{"compound": "C5H2AgN5", "space_group": "Pna2_1", "system": "N self-interstitial", "method": "ML-r²SCAN with HSE06 band edges", "remark": "further charges may be stable", "transition level above valence band (0/-1) [eV]": 1.9}
{"compound": "Ti7Ge3O20(02-21) surface", "space_group": "R3", "method": "ML-r²SCAN+U", "surface energy [J/m2]": 1.0}
{"compound": "melt-quenched amorphous B-P-Sr-O (cation ratio B:P:Sr = 68:23:9)", "method": "ML-r²SCAN+rVV10", "remark": "a learned potential made the glass", "density [g/cm³]": 2.4}
{"compound": "K0.5Ag0.5NbO3–Sr0.5Pb0.5Sn0.75Ge0.25O3 heterointerface on a (001) LaGaO3 substrate", "method": "an ML model of a dielectric-dependent hybrid+SOC", "remark": "this method failed a lab check", "hole barrier from the first layer into the second [eV]": -0.2}